## BaGe2O5 (P-1), (010) surface, from the bulk band edges
ML-r2SCAN results
ionization energy: 6.55 eV

## monoclinic BaCa4Te5 (C2/m, monoclinic), (101) surface plane, from the bulk band edges
ML-HSE06 results
ionization energy: 4.82 eV

## tetragonal Mg6Al16Ge6Sb9As19 (I-42m, tetragonal), (101) surface plane, from the bulk band edges
ML-r2SCAN+rVV10 results
ionization energy: 5.04 eV

## tetragonal Ca2LaCuF8 (I4/mmm, tetragonal), (101) surface plane, from the bulk band edges
ML-HSE06 results
ionization energy: 5.26 eV

## orthorhombic TbCuS2 (Pnma, orthorhombic), (100) surface plane, from the bulk band edges
ML-r2SCAN results
remark: 4f levels left out
ionization energy: 5.76 eV

## orthorhombic RaCa2As2O8 (Pnnm, orthorhombic), (010) surface plane, from the bulk band edges
ML-r2SCAN results
ionization energy: 6.67 eV

## CaAlVO5 (Pbca), (010) surface, from the bulk band edges
ML-HSE06 results
ionization energy: 8.53 eV

## In4TiO8 (R-3m), (0001) surface, from the bulk band edges
ML-r2SCAN results
ionization energy: 7.51 eV